Surrogate-model predictions

Within ML-estimated r²SCAN+rVV10, TiRe(111) grown on gallium phosphide (111)B (remark: this method failed a lab check: work of separation) is found to have a work of separation W_sep of 4.35 J/m^2.

P63/mmc BN(0001) on I41/a BaAu2O4(110) was studied in ML-estimated r²SCAN+rVV10, where its work of separation W_sep equals 0.61 J/m^2.